Estimated by a model fitted to DFT

4H-SiC in P63mc, O replacing a C atom next to a Fe interstitial by ML-HSE06 (remark: shallow levels aren't counted) → +1/0 thermodynamic level (from VBM) 2.16 eV
monoclinic HfO2, Sc_Hf-Ta_Hf complex by ML-HSE06 (remark: shallow levels aren't counted) → +1/0 ionization level above the VBM 0.34 eV
zinc-blende InP, vacancy on the P sublattice in the first coordination shell of B on the In sublattice by ML-HSE06 (remark: shallow levels aren't counted) → thermodynamic charge transition level (+1/0) from the valence band 1.27 eV
MgO in Fm-3m, complex of Ca replacing a Mg atom and Ga substituting for Mg by ML-estimated HSE06 (remark: shallow levels aren't counted) → ε(+1/-1) above the valence band maximum 5.63 eV
monoclinic ZrO2, chromium atom at an interstitial site beside substitutional nitrogen on the oxygen sublattice by ML-predicted HSE06 (remark: shallow levels aren't counted) → transition level above valence band (0/-1) 4.23 eV
β-Ga2O3, Sc on Ga's site next to Ti on Ga's site by surrogate HSE06 (remark: shallow levels aren't counted) → location of ε(+1/0) above the valence band edge 3.58 eV
zinc-blende GaAs, O on As's site next to interstitial Cl by surrogate HSE06 (remark: shallow levels aren't counted) → transition level for +2/0 relative to the VBM 0.18 eV
rutile SnO2, nearest-neighbor pair of Zn replacing a Sn atom and substitutional Ba on the Sn sublattice by estimated HSE06 (remark: shallow levels aren't counted) → transition level above valence band (-2/-3) 2.11 eV